Predictions of a model fitted to DFT for materials that may not exist (not first-principles results):

With ML-r2SCAN, we obtain for Hf₃ScSn₂C₂ [P3m1] a predicted energy gap of 0.0 eV.
Calculations on a film of Nb₃Al₂C(100) (P4₁32) on Al₂O₃(0001) (R3̄c) with ML-r2SCAN+rVV10 (remark: this method failed a lab check) yield a work of separation per unit area of 2.2 J/m².
Calculations on amorphous Ta–Pb–Ge–O (21.7 at.% Ta, 8.1 at.% Pb, 2.6 at.% Ge and 67.6 at.% O) with ML-r2SCAN+rVV10 (remark: a learned potential made the glass) yield a Young's modulus of 65 GPa.
Calculations on the (1 0 1) surface plane of Ta₂Al₂ZnCu₃ [I4/mmm] with ML-r2SCAN yield a work function of 4.4 eV.
With ML-r2SCAN, we obtain for amorphous Al62Si38 oxynitride with 64% N (remark: a learned potential made the glass) a static relative permittivity ε_r of 9.
With ML-r2SCAN, we obtain for Sc₅Ag₃ [P4/mmm] an intraband plasma frequency of 3.3 eV.
With ML-r2SCAN+rVV10, we obtain for a film of Mg(101̄0) (P6₃/mmc) on MgGeP₂(101) (I4̄2d) (remark: this method failed a lab check) a work of separation per unit area of 1.3 J/m².
With ML-r2SCAN, we obtain for Zr₃Co₇Pd₂ [R3̄m] an intraband plasma frequency of 2.5 eV.